Al(001) on SnO2-terminated BaSnO₃(001); ML-r²SCAN+rVV10 with HSE06 band edges; Schottky barrier Φn -0.59 eV